Machine-learning estimates, not calculations

| Formula | Space group | Case | Method | Remark | Result |
|---|---|---|---|---|---|
| rutile germanium dioxide | - | tellurium–silver complex (Te_O–Ag_Ge) | ML-HSE06 | - | binding energy (positive if they attract) (Ag_Ge(-1) + Te_O(+2) → Ag_Ge–Te_O(+1)) 3.65 eV |
| baddeleyite-type hafnium oxide | - | nitrogen–barium complex (Nᵢ–Ba_Hf) | estimated HSE06 | - | binding energy (positive if they attract) (between neutral defects) 3.23 eV |
| gallium phosphide (GaP) | - | vacancy–lutetium complex (V_Ga–Lu_Ga) | ML-predicted HSE06 | - | binding energy (positive if they attract) (between neutral defects) 0.36 eV |
| 4H-silicon carbide | - | nitrogen–boron complex (Nᵢ–B_C) | surrogate HSE06 | - | binding energy (positive if they attract) (B_C(-1) + N_i(-1) → B_C–N_i(-2)) -0.34 eV |
| zinc oxide (ZnO) | - | cobalt–lanthanum complex (Coᵢ–La_Zn) | surrogate HSE06 | - | binding energy (positive if they attract) (Fermi level at the valence band's top) -1.25 eV |
| zinc-blende GaAs | F-43m | Re on Ga's site next to Se on As's site | estimated HSE06 | shallow levels aren't counted | transition level above valence band (+1/0) 0.89 eV |
| magnesium oxide (MgO) | - | scandium–iron complex (Sc_Mg–Fe_Mg) | estimated HSE06 | - | binding energy (positive if they attract) (Fe_Mg(-1) + Sc_Mg(0) → Fe_Mg–Sc_Mg(-1)) 0.57 eV |
| zinc-blende ZnS | - | Wᵢ diffusion, 2+ charge state | ML-predicted HSE06 | - | migration barrier 1.25 eV |
| m-zirconia | - | tellurium–tin complex (Te_O–Sn_Zr) | surrogate HSE06 | - | binding energy (positive if they attract) (Fermi level at mid-gap) 0.75 eV |
| aluminum nitride (AlN) | - | phosphorus–magnesium complex (P_N–Mg_Al) | estimated HSE06 | shallow levels aren't counted | transition level above valence band (0/-1) 1.95 eV |
| 2H-WS2 | P63/mmc | C on S's site next to interstitial Mn | ML-estimated HSE06 | - | binding energy (positive if they attract) (C_S(-1) + Mn_i(+1) → C_S–Mn_i(0)) 2.2 eV |
| diamond-cubic Ge | Fd-3m | Ga on Ge's site next to Sb on Ge's site | ML-estimated HSE06 | - | binding energy (positive if they attract) (Fermi level at mid-gap) 0.44 eV |
| boron nitride (BN) | F4̄3m | oxygen–lithium complex (O_N–Li_B) | estimated HSE06 | - | binding energy (positive if they attract) (Li_B(0) + O_N(+1) → Li_B–O_N(+1)) 1.78 eV |
| α-tin monoxide | - | silicon–silicon complex (Si_O–Si_O) | ML-predicted HSE06 | - | binding energy (positive if they attract) (Fermi level at the conduction band's bottom) 1.28 eV |
| gallium nitride (GaN) | - | cobalt–barium complex (Coᵢ–Ba_Ga) | estimated HSE06 | - | binding energy (positive if they attract) (between neutral defects) 3.01 eV |
| rutile SnO2 | P42/mnm | Mg on Sn's site next to interstitial Cl | ML-estimated HSE06 | - | binding energy (positive if they attract) (Mg_Sn(-1) + Cl_i(+1) → Mg_Sn–Cl_i(0)) 1.89 eV |